Calculated results with some random noise added

Crystal; Space group; System; Theory; Remark; Result
ZnTe; -; O diffusing interstitially, charge state -2; approximate r2SCAN; -; migration barrier (in all three dimensions) 2.16 eV
Si3N4; P6_3/m; La diffusing interstitially, β-phase, charge state +3; approximate r2SCAN; -; migration barrier (along [0 0 1]) 0.21 eV
TiO2; I4_1/amd; Sn diffusing interstitially, anatase, charge state +4; approximate r2SCAN; In r2SCAN a form with the displaced host atom further from the guest, or the host further rearranged, lies up to 0.2 eV below the lowest compact form; migration barrier (in all three dimensions) 1.37 eV
NiSi2; Fm-3m; diffusion of the Ru_Ni-V_Ni complex, fluorite-type; approximate r2SCAN; "The final single points moved r2SCAN's barrier by +0.33 eV, so it depends on the k-points, or on which electronic state a run finds; In r2SCAN the search met a form with two or more host atoms on other elements' sites, 2.3 eV under the path's top; The r2SCAN search in 96 sites also met a path whose top is at only about 3.0 eV"; migration barrier (in all three dimensions) 4.6 eV
Au; -; F diffusing interstitially; approximate r2SCAN; -; migration barrier (in all three dimensions) 1.07 eV
GeO2; P4_2/mnm; diffusion of the Ga_Ge-V_Ge complex, rutile, charge state -5; approximate HSE06; The guest and the vacancy have formal charges of one sign, so they may repel, and be kept together only by the definition; migration barrier (along [1 -1 0]) 2.74 eV
SiO2; P3_221; B diffusing interstitially, α-quartz, charge state +3; approximate r2SCAN; -; migration barrier (along [0 0 1]) 0.49 eV
Pt; -; vacancy-mediated vanadium diffusion on the Pt sublattice; approximate r2SCAN; In r2SCAN the guest polarises the host, so that the supercell has 14 Bohr magnetons at the lowest form, and 4 at the saddle; migration barrier (in all three dimensions) 1.95 eV
WS2; P6_3/mmc; Cl diffusing interstitially, bulk 2H, charge state +1; approximate r2SCAN; -; migration barrier (within the (0 0 1) plane) 0.23 eV
AlN; -; diffusion of the Zn_Al-V_Al complex, charge state -4; approximate r2SCAN; The guest and the vacancy have formal charges of one sign, so they may repel, and be kept together only by the definition; migration barrier (within the (0 0 1) plane) 2.28 eV
ZnS; F-43m; Ni migration by the interstitial mechanism, zinc-blende, charge +1, unpaired electrons: 1; approximate r2SCAN; The lowest form's or the saddle's largest moves, in the smaller cell and then in HSE06, add up to over 0.8 Å, so HSE06's value is less sure; migration barrier (in all three dimensions) 0.39 eV
Sc2O3; Ia-3; Y migration by the vacancy mechanism, bixbyite, on Sc's site, paired with a vacancy of Sc, charge -3; approximate HSE06; -; migration barrier (along [1 1 -1]) 3.09 eV